formula, symmetry, theory, remark, highest-frequency Γ mode without LO–TO splitting [cm-1]
rhombohedral barium orthoborate, R-3c, ML-DFT-r2SCAN, without LO-TO splitting, 1230
CuC2O2B2H10F2, P-1, ML-r2SCAN+rVV10, without LO-TO splitting, 3489
rhombohedral Cu11Sb5Sn2Zn2, R-3m, ML-r2SCAN+rVV10, without LO-TO splitting, 229
trigonal Br6PbTlY, P-31c, ML-r2SCAN+rVV10, without LO-TO splitting, 192
orthorhombic In4Se7Sr, Pmn2_1, ML-r2SCAN+rVV10, without LO-TO splitting, 248
La2BeTe4, Pnma, ML-DFT-r2SCAN, without LO-TO splitting, 435
monoclinic Ac6O13Zn4, Cm, ML-r2SCAN+U+rVV10, without LO-TO splitting, 621
monoclinic AlGaLaLuO6, P2_1, ML-DFT-HSE06, without LO-TO splitting, 740
hexagonal As3Ge3NaSi5Te3, P6_3/mmc, ML-DFT-r2SCAN, without LO-TO splitting, 441
monoclinic ordered BeSe0.25Te0.75, P2/c, ML-DFT-r2SCAN, without LO-TO splitting, 562
triclinic zinc hexafluorostannate, P-1, ML-DFT-r2SCAN, without LO-TO splitting, 611
cubic OSe3Te2, I4_132, ML-r2SCAN+rVV10, without LO-TO splitting, 577
BaZnTi2N4, P1, ML-r2SCANh, without LO-TO splitting, 836
Hf2Te5, P21/m, ML-r2SCAN+rVV10, without LO-TO splitting, 189
MgIn2S4, I-42m, ML-DFT-r2SCAN, without LO-TO splitting, 364
tetragonal Ga5In10Pd3Rh12, P4/mmm, ML-DFT-r2SCAN, without LO-TO splitting, 240